Values estimated by a neural network:

When orthorhombic Sc2Au8Se (space group Immm) is calculated with ML-r2SCAN, the heat of formation with spin-orbit effects included is -0.50 eV atom⁻¹.
When orthorhombic MgSnGeSe4 (space group Pmn21) is calculated with ML-r2SCAN+rVV10, the heat of formation with spin-orbit effects included is -0.64 eV atom⁻¹.
We ran ML-r2SCAN on rhombohedral Sr3MgP8 (space group R3m) and found that its heat of formation with spin-orbit effects included is -0.80 eV atom⁻¹.
We ran ML-r2SCAN+rVV10 on rhombohedral AcHgGeI (space group R-3m) and found that its heat of formation with spin-orbit effects included is -0.96 eV atom⁻¹.
When orthorhombic Y3TlPt2In2Sn (space group Amm2) is calculated with ML-r2SCAN, the heat of formation with spin-orbit effects included is -0.91 eV atom⁻¹.
When orthorhombic Sb2SeO7 (space group Pmn21) is calculated with ML-r2SCAN+rVV10, the heat of formation with spin-orbit effects included is -1.14 eV atom⁻¹.
We ran ML-r2SCAN on tetragonal S5ZnSn2 (space group I4/mcm) and found that its heat of formation with spin-orbit effects included is -0.52 eV atom⁻¹.
We ran ML-r2SCAN on monoclinic Al7Sn3 (space group C2/m) and found that its heat of formation with spin-orbit effects included is 0.15 eV atom⁻¹.